Machine-learning estimates, not calculations

| Formula | Symmetry | System | Theory | Remark | Result |
|---|---|---|---|---|---|
| hexagonal GaN | - | substitutional germanium on the gallium site next to a gallium interstitial | estimated HSE06 hybrid DFT | shallow levels aren't counted | (2+/4+) level relative to the valence band maximum 1.35 eV |
| HfO2 | Pca21 | W on Hf's site next to W on Hf's site | ML-HSE06 hybrid DFT | shallow levels aren't counted | (6-/4-) level's depth below the conduction band minimum 0.53 eV |
| 4H-SiC | - | substitutional indium on the silicon site next to substitutional scandium on the silicon site | estimated HSE06 hybrid DFT | - | pair binding energy (In_Si′ + Sc_Si′ -> (In_Si–Sc_Si)′′, isolated defects minus complex) -0.51 eV |
| HfZrO4 | Pc | Sc on Hf's site next to Y on Zr's site, an ordered alloy | ML-predicted HSE06 hybrid DFT | shallow levels aren't counted | (+/2+) level relative to the valence band maximum 0.4 eV |
| corundum Al₂O₃ | - | interstitial antimony diffusion, q=+3 | ML-HSE06 hybrid DFT | - | migration barrier 2.97 eV |
| monoclinic ZrO₂ | P2₁/c, no. 14 | substitutional lithium on the zirconium site next to substitutional zinc on the zirconium site | ML-estimated HSE06 hybrid DFT | - | pair binding energy (Li_Zr′′′ + Zn_Zr′′ -> (Li_Zr–Zn_Zr)′′′′′, isolated defects minus complex) -0.8 eV |
| beta-Si₃N₄ | - | substitutional silver on the silicon site next to substitutional oxygen on the nitrogen site | surrogate HSE06 hybrid DFT | shallow levels aren't counted | (4-/2-) level relative to the valence band maximum 5.73 eV |